compound	space group	system	functional	remark	result
glassy Zn₀.₆Ge₀.₂₇Sn₀.₁₃O₁.₄	-	-	ML-r2SCAN+rVV10	a learned potential made the glass	energy of formation from the elements -1.66 eV atom⁻¹
Sc₂AuRh₅	I4/mmm, no. 139	single Au ↔ Rh site swap, charge: 0	ML-r²SCAN	-	antisite pair formation energy (nearby sites) 0.01 eV
ordered Mg₀.₅Hg₀.₂₅Cd₀.₂₅Se	I4̄2m, no. 121	La dopant on a Mg site (La_Mg)	ML-r2SCAN+rVV10 with HSE06 band edges	further charges may be stable	(+/0) charge transition level above the VBM 1.95 eV
Ti₄NbRu	C2/m, no. 12	-	ML-r²SCAN	-	bare plasma frequency ωpl 3.60 eV
CaBe₃O₄	P6̄2c, no. 190	(0001) facet	ML-r²SCAN	-	surface energy γ 1.22 J m-2
ordered Sr₁.₅Ca₀.₅Sc₃InSn₂O₁₂	I4̄, no. 82	-	ML-r²SCAN	-	bulk elastic modulus 160 GPa
B4Hf5O16	C2/m	-	ML-r²SCAN	-	bulk elastic modulus 211 GPa
ZnSe₂(100) covered by YN(100)	-	-	ML-r2SCAN+rVV10 with HSE06 band edges	-	Ev(YN) - Ev(ZnSe₂) 0.40 eV
Ni₂FeSb	I4₁md, no. 109	-	ML-r²SCAN	-	bulk elastic modulus 153 GPa
TiW(100) [bcc (100)] deposited on Te(101̄0)	-	-	ML-r2SCAN+rVV10 with HSE06 band edges	this method failed a lab check	electron injection barrier 0.38 eV
bilayer Ca₂CuO₂Cl₂	-	-	ML-r2SCAN+rVV10	this method failed a lab check	work of adhesion (Wad) 0.308 J m-2
LiInO₂	R3̄m, no. 166	-	ML-r²SCAN	-	static εr 20.3
AgTaO₃/SrSn₀.₂₅Ti₀.₇₅O₃ heterostructure, (001) orientation, at the in-plane lattice constant of YScO₃	-	-	an ML model of a dielectric-dependent hybrid with spin–orbit coupling	this method failed a lab check	Ev(AgTaO₃) - Ev(SrSn₀.₂₅Ti₀.₇₅O₃) 0.58 eV
RaEr₂CuO₅	Pnma, no. 62	-	ML-r²SCAN	-	effective mass (holes) 17.3 m₀
NiAgSb	F4̄3m, no. 216	-	ML-r²SCAN	-	electron-phonon resistivity at 300 K 10.2 μΩ-cm
NaAlF₄	P4/mbm, no. 127	-	ML-GW (G0W0@r2SCAN)	-	estimated band gap 11.26 eV